Machine-learning estimates, not calculations

a CsAgO(110) [I4/m]/hafnium oxide (111) [Fm3̄m] junction was studied in ML-r2SCAN+rVV10, where its work of separation W_sep equals 0.42 J m-2.
Within ML-r2SCAN+rVV10, C2/m Ni3Sn4(100) on P-1 HfZrO4(101) [baddeleyite (-101)] (remark: this method failed a lab check: work of separation) is found to have a work of separation W_sep of 1.27 J m-2.
a film of lead(001) on TiAl-terminated Ti₃AlC(111) was studied in ML-r2SCAN+rVV10 (remark: this method has passed no lab check, and failed one on pairs that react), where its work of separation W_sep equals 1.98 J m-2.
Within ML-r2SCAN+rVV10, a titanium trialuminide (112) [I4/mmm]/potassium bromate (112̄0) [R3m] junction (remark: this method failed a lab check: work of separation) is found to have a work of separation W_sep of 5.22 J m-2.
Within ML-r2SCAN+rVV10, a titanium disilicide (010) [Fddd]/MgAg(110) [Pm3̄m] junction is found to have a work of separation W_sep of 1.94 J m-2.
a PdCu₃(100) [Pm3̄m]/YMg(110) [Pm3̄m] junction was studied in ML-r2SCAN+rVV10, where its work of separation W_sep equals 3.31 J m-2.
Within ML-r2SCAN+rVV10, an indium phosphide (110) [F4̄3m]/AlGaAs₂(001) [P4̄m2] [zincblende (100)] junction is found to have a work of separation W_sep of 0.76 J m-2.
a film of cobalt aluminide (110) on yttrium oxyfluoride (0001) was studied in ML-r2SCAN+rVV10 (remark: this method failed a lab check: a work of adhesion's change between two substrates), where its work of separation W_sep equals 0.38 J m-2.
Within ML-r2SCAN+rVV10, a dimolybdenum carbide (010) [Pbcn]/titanium silicon carbide (0001) [P6₃/mmc] junction is found to have a work of separation W_sep of 4.75 J m-2.
Within ML-r2SCAN+rVV10, an YGe₃(010) [Cmcm]/strontium nitride iodide (112̄0) [R3̄m] junction (remark: this method failed a lab check: work of separation) is found to have a work of separation W_sep of 1.06 J m-2.
a niobium phosphide (001) [I4₁md]/magnesium germanium arsenide (110) [I4̄2d] junction was studied in ML-r2SCAN+rVV10 (remark: this method failed a lab check: work of separation), where its work of separation W_sep equals 2.68 J m-2.
Within ML-r2SCAN+rVV10, a ruthenium(0001) [P6₃/mmc]/titanium diantimonide (112) [I4/mcm] junction is found to have a work of separation W_sep of 3.43 J m-2.
an Y₃Ge₄(001) [Cmcm]/calcium bromide (010) [Pnnm] junction was studied in ML-r2SCAN+rVV10 (remark: this method failed a lab check: work of separation), where its work of separation W_sep equals 0.59 J m-2.
a ruthenium aluminide (100) [Pm3̄m]/magnesium fluoride (110) [P4₂/mnm] junction was studied in ML-r2SCAN+rVV10 (remark: this method failed a lab check: work of separation), where its work of separation W_sep equals 0.83 J m-2.
a dinickel silicide (001) [Pnma]/scandium trialuminide (111) [Pm3̄m] junction was studied in ML-r2SCAN+rVV10, where its work of separation W_sep equals 3.35 J m-2.
Within ML-r2SCAN+rVV10, a Sc₃InN(100) [Pm3̄m]/dihafnium silicide (001) [I4/mcm] junction is found to have a work of separation W_sep of 3.23 J m-2.